Machine-learning estimates, not calculations

* cubic Na$_{2}$S (111) covered by tetragonal W$_{2}$B (001): surrogate r2SCAN+rVV10 (remark: this method failed a lab check: work of separation) work of separation per unit area 0.8 J/m²
* tetragonal MgF$_{2}$ (100) covered by cubic Pd$_{13}$Te$_{3}$ (100): surrogate r2SCAN+rVV10 (remark: this method failed a lab check: work of separation) work of separation per unit area 0.5 J/m²
* monoclinic Ta$_{2}$Se$_{3}$ (10-1) covered by cubic Bi$_{2}$Ir$_{2}$O$_{7}$ (100): surrogate r2SCAN+rVV10 work of separation per unit area 0.9 J/m²
* trigonal MgI$_{2}$ (0001) covered by cubic PdAs$_{2}$ (111): surrogate r2SCAN+rVV10 (remark: this method failed a lab check: work of separation) work of separation per unit area 0.3 J/m²
* hexagonal ThNi$_{2}$ (10-11) covered by cubic Mo (110): surrogate r2SCAN+rVV10 work of separation per unit area 3.9 J/m²
* monoclinic MgV$_{2}$O$_{6}$ (001) covered by tetragonal TaTe$_{4}$ (110): surrogate r2SCAN+rVV10 (remark: this method failed a lab check: work of separation) work of separation per unit area 0.3 J/m²
* monoclinic Ga$_{4}$GeO$_{8}$ (001) covered by tetragonal In (110): surrogate r2SCAN+rVV10 (remark: this method failed a lab check: work of separation) work of separation per unit area 0.9 J/m²
* W (111) [Pm-3n] covered by cubic CoSi (111): surrogate r2SCAN+rVV10 work of separation per unit area 5.4 J/m²
* tetragonal BaSrTi$_{2}$O$_{6}$ (100) [perovskite (110)] covered by orthorhombic GdGaO$_{3}$ (001): surrogate r2SCAN+rVV10 work of separation per unit area 3 J/m²
* cubic LaRu$_{2}$ (111) covered by tetragonal W$_{5}$Si$_{3}$ (110): surrogate r2SCAN+rVV10 work of separation per unit area 3.2 J/m²
* Fm-3m KF(100) on P21/m ZrS3(001): surrogate r2SCAN+rVV10 work of separation per unit area 0.2 J/m²
* K (110)/baddeleyite-type HfO$_{2}$ (−111) stack: surrogate r2SCAN+rVV10 (remark: this method failed a lab check: a work of adhesion's change between two substrates) interface separation energy 0.6 J/m²
* orthorhombic Ti$_{9}$Se$_{2}$ (010) covered by cubic PtAl (110): surrogate r2SCAN+rVV10 work of separation per unit area 2.5 J/m²
* cubic AgCl (100) covered by monoclinic Sr$_{2}$Ru$_{3}$O$_{10}$ (10-1): surrogate r2SCAN+rVV10 (remark: this method failed a lab check: work of separation) work of separation per unit area 0.7 J/m²
* P21/c TaON(100) on P63mc AlN(11-20): surrogate r2SCAN+rVV10 work of separation per unit area 3.3 J/m²
* cubic ScNi$_{2}$ (100) covered by tetragonal YB$_{4}$ (001): surrogate r2SCAN+rVV10 work of separation per unit area 5.3 J/m²
* Pm-3n Nb3Sn(110) on Fd-3m NdPt2(110): surrogate r2SCAN+rVV10 work of separation per unit area 4.7 J/m²
* hexagonal ZnO (10-10) covered by trigonal TiTe$_{2}$ (0001): surrogate r2SCAN+rVV10 (remark: this method failed a lab check: work of separation) work of separation per unit area 0.5 J/m²
* cubic PaAs (100) covered by cubic ScPd$_{3}$ (111): surrogate r2SCAN+rVV10 work of separation per unit area 2.8 J/m²
* Fm-3m TaC(100) on Cmcm SrSn(111): surrogate r2SCAN+rVV10 work of separation per unit area 1.1 J/m²
* Cmcm TaB(001) on I4/mmm Pt2Si(101): surrogate r2SCAN+rVV10 work of separation per unit area 3.6 J/m²
* P-421c Pd4S(110) on Fm-3m SrO(100): surrogate r2SCAN+rVV10 (remark: this method failed a lab check: work of separation) work of separation per unit area 1.5 J/m²
* rhombohedral KLaS$_{2}$ (0001) covered by cubic GeTe (111): surrogate r2SCAN+rVV10 work of separation per unit area 0.7 J/m²
* cubic KH (110) covered by tetragonal Tb$_{2}$O$_{2}$Te (103): surrogate r2SCAN+rVV10 work of separation per unit area 0.6 J/m²